compound & space group & case & theory & result \\
\hline
MgAlBO$_{4}$ & P2$_{1}$/m & - & ML-r2SCAN & average electron effective mass 0.5 mₑ \\
solid solution of zirconium in silver at a temperature of 700 K & - & - & ML-r2SCAN & Gibbs energy of GB segregation -0.1 eV \\
CaFeGa$_{2}$ & Pnma & neutral Ga monovacancy, Ga-rich & ML-r2SCAN & formation energy 1.6 eV \\
Y27PTe26 & P-6m2 & - & ML-r2SCAN & rigidity modulus 35 GPa \\